Formula, Space group, Method, Δn(λ → ∞)
K3Mg12SiAs4P6, "P-1, no. 2", ML-r2SCAN+rVV10 shifted to the HSE06 gap, 0.095
Na2Bi2O2SeS, "P4mm, no. 99", ML-r2SCAN shifted to the HSE06 gap+SOC, 0.55